Predictions of a model fitted to DFT for possibly hypothetical materials.

[an ML model of a dielectric-dependent hybrid+SOC] β-Al0.5In0.25Ga1.25O3/β-In0.5Al1.5O3 heterostructure on β-Al0.75Ga1.25O3(001) (remark: this method failed a lab check): hole barrier from the first layer into the second = 0.30 eV
[an ML model of a dielectric-dependent hybrid+SOC] SrTi0.5Hf0.5O3/SrSn0.25Hf0.75O3 heterostructure on KTaO3(001) (remark: this method failed a lab check): hole barrier from the first layer into the second = 0.41 eV
[an ML model of a dielectric-dependent hybrid+SOC] β-Ga1.25Al0.75O3/β-Al0.75In0.5Ga0.75O3 heterostructure on β-Al0.5In0.5GaO3(010) (remark: this method failed a lab check): hole barrier from the first layer into the second = 0.04 eV
[an ML model of a dielectric-dependent hybrid+SOC] Ca0.5Sr0.5TiO3/NaSbO3 heterostructure on PbTiO3(001) (remark: this method failed a lab check): hole barrier from the first layer into the second = 0.93 eV
[an ML model of a dielectric-dependent hybrid+SOC] β-Ga0.75Al1.25O3/β-Ga1.5Al0.5O3 heterostructure on β-Ga2O3(001) (remark: this method failed a lab check): hole barrier from the first layer into the second = -0.20 eV
[an ML model of a dielectric-dependent hybrid+SOC] β-Al1.25In0.25Ga0.5O3/β-Ga0.5Al1.5O3 heterostructure on β-Al1.25In0.5Ga0.25O3(−201) (remark: this method failed a lab check): hole barrier from the first layer into the second = 0.23 eV
[an ML model of a dielectric-dependent hybrid+SOC] NaNbO3/CaSnO3 on SrTiO3(001) (remark: this method failed a lab check): hole barrier from the first layer into the second = 0.64 eV
[an ML model of a dielectric-dependent hybrid+SOC] LaGaO3/BiLuO3 heterostructure on SrTiO3(001) (remark: this method failed a lab check): hole barrier from the first layer into the second = -1.27 eV
[an ML model of a dielectric-dependent hybrid+SOC] K0.5Ag0.5TaO3/LaScO3 on SrTiO3(001) (remark: this method failed a lab check): hole barrier from the first layer into the second = 0.21 eV
[an ML model of a dielectric-dependent hybrid+SOC] NaSbO3/Pb0.5Ba0.5HfO3 heterostructure on KNbO3(001) (remark: this method failed a lab check): hole barrier from the first layer into the second = -1.15 eV
[an ML model of a dielectric-dependent hybrid+SOC] CaGe0.25Sn0.75O3/BiScO3 heterostructure on SrTiO3(001) (remark: this method failed a lab check): hole barrier from the first layer into the second = -1.64 eV
[an ML model of a dielectric-dependent hybrid+SOC] Ca0.5Sr0.5TiO3/BaTi0.5Zr0.5O3 heterostructure on SrTiO3(001) (remark: this method failed a lab check): hole barrier from the first layer into the second = 0.28 eV
[an ML model of a dielectric-dependent hybrid+SOC] BiScO3/KNbO3 heterostructure on SrSn0.5Ti0.5O3(001) (remark: this method failed a lab check): hole barrier from the first layer into the second = 0.65 eV
[an ML model of a dielectric-dependent hybrid+SOC] NaSb0.75Ta0.25O3/CaSnO3 heterostructure on BaTiO3(001) (remark: this method failed a lab check): hole barrier from the first layer into the second = 0.22 eV
[an ML model of a dielectric-dependent hybrid+SOC] PbTiO3/KNb0.75Sb0.25O3 on PbTiO3(001) (remark: this method failed a lab check): hole barrier from the first layer into the second = 1.30 eV
[an ML model of a dielectric-dependent hybrid+SOC] NaNbO3/LaScO3 on CaTiO3(001) (remark: this method failed a lab check): hole barrier from the first layer into the second = -0.35 eV
[an ML model of a dielectric-dependent hybrid+SOC] β-Al0.75In0.5Ga0.75O3/β-Sc2O3 heterostructure on β-Ga2O3(001) (remark: this method failed a lab check): hole barrier from the first layer into the second = 0.10 eV
[an ML model of a dielectric-dependent hybrid+SOC] AgNbO3/SrHfO3 heterostructure on CaTiO3(001) (remark: this method failed a lab check): hole barrier from the first layer into the second = 1.39 eV
[an ML model of a dielectric-dependent hybrid+SOC] SrTi0.75Sn0.25O3/CaSnO3 heterostructure on GdScO3(001) (remark: this method failed a lab check): hole barrier from the first layer into the second = 0.79 eV
[an ML model of a dielectric-dependent hybrid+SOC] β-Ga2O3/β-AlGa0.75In0.25O3 heterostructure on β-Al0.5Ga1.5O3(010) (remark: this method failed a lab check): hole barrier from the first layer into the second = 0.06 eV
[an ML model of a dielectric-dependent hybrid+SOC] β-Al0.75In0.5Ga0.75O3/β-Ga0.5Al1.5O3 heterostructure on β-Al0.25Ga1.75O3(001) (remark: this method failed a lab check): hole barrier from the first layer into the second = 0.47 eV
[an ML model of a dielectric-dependent hybrid+SOC] NaNbO3/LaAl0.5In0.5O3 on CaZr0.5Ti0.5O3(001) (remark: this method failed a lab check): hole barrier from the first layer into the second = 0.11 eV
[an ML model of a dielectric-dependent hybrid+SOC] SrGe0.75Hf0.25O3/AgNb0.5Ta0.5O3 heterostructure on KTaO3(001) (remark: this method failed a lab check): hole barrier from the first layer into the second = -0.62 eV
[an ML model of a dielectric-dependent hybrid+SOC] Pb0.5Ca0.5HfO3/Pb0.5Sr0.5HfO3 heterostructure on Ba0.5Sr0.5Zr0.25Ti0.75O3(001) (remark: this method failed a lab check): hole barrier from the first layer into the second = 0.26 eV